Approximate values from a learned model for materials that may not exist:

| crystal | theory | remark | work of separation [J/m²] |
|---|---|---|---|
| Au(111)–Si-terminated W5Si3(110) (W5Si3 type) interface | ML-r²SCAN+rVV10 | this method failed a lab check | 2.29 |
| Cd(0001)–HfSi(210) (FeB type) interface | ML-r²SCAN+rVV10 | this method failed a lab check | 1.48 |
| Al(001) on Sc-ended ScB2(0001) (aluminium diboride structure) | ML-r²SCAN+rVV10 | this method failed a lab check | 3.00 |
| Pt(001)–ScN(001) (rock salt type) interface | ML-r²SCAN+rVV10 | this method failed a lab check | 2.39 |
| Au(001)–Ti2N(101) (anti-rutile type) interface | ML-r²SCAN+rVV10 | this method failed a lab check | 3.22 |
| Ca(001)–N-terminated Ta2N(11−21) (ε-Fe2N type) interface | ML-r²SCAN+rVV10 | this method failed a lab check | 1.80 |
| Bi(0001)–ZnO(11−20) (wurtzite type) interface | ML-r²SCAN+rVV10 | this method failed a lab check | 0.55 |
| Ba(110)–HfC(110) (rock salt type) interface | ML-r²SCAN+rVV10 | this method failed a lab check | 2.50 |
| Au(111) on Ti2N(101) (anti-rutile structure) | ML-r²SCAN+rVV10 | this method failed a lab check | 3.07 |
| Cr(110)–Mo2N(101) (anti-anatase type) interface | ML-r²SCAN+rVV10 | this method failed a lab check | 4.11 |
| Pb(001)–TiN(110) (rock salt type) interface | ML-r²SCAN+rVV10 | this method failed a lab check | 1.54 |
| Pb(001) on VN(001) (rock salt structure) | ML-r²SCAN+rVV10 | this method failed a lab check | 0.79 |
| Ni(001)–Mo2N(100) (anti-anatase type) interface | ML-r²SCAN+rVV10 | this method failed a lab check | 4.00 |
| Tl(0001)–Si-terminated Mo3Si(110) (A15 type) interface | ML-r²SCAN+rVV10 | this method failed a lab check | 1.37 |
| Ir(001)–MoN-terminated MoN(11−20) (δ-MoN type) interface | ML-r²SCAN+rVV10 | this method failed a lab check | 4.68 |
| Pb(001)–BAs(110) (zinc blende type) interface | ML-r²SCAN+rVV10 | this method failed a lab check | 0.84 |
| Ir(001)–MoSi2(001) (molybdenum disilicide type) interface | ML-r²SCAN+rVV10 | this method failed a lab check | 5.54 |
| Mo(110)–LaInO3(010) (orthorhombic perovskite type) interface | ML-r²SCAN+rVV10 | this method failed a lab check | 3.09 |
| Cd(0001)–SnO2-terminated BaSnO3(001) (cubic perovskite type) interface | ML-r²SCAN+rVV10 | this method failed a lab check | 1.01 |
| Au(001) on TiSi2(010) (C49 structure) | ML-r²SCAN+rVV10 | this method failed a lab check | 2.76 |
| Fe(110)–OsO2(110) (rutile type) interface | ML-r²SCAN+rVV10 | this method failed a lab check | 3.38 |
| Mg(0001) on Ta-ended TaN(10−11) (tungsten carbide structure) | ML-r²SCAN+rVV10 | this method failed a lab check | 2.46 |
| Al3Sc(111)–SrO(001) (rock salt type) interface | ML-r²SCAN+rVV10 | this method failed a lab check | 0.93 |
| Cu(111)–Ta2C(01−12) (anti-CdI2 type) interface | ML-r²SCAN+rVV10 | this method failed a lab check | 3.42 |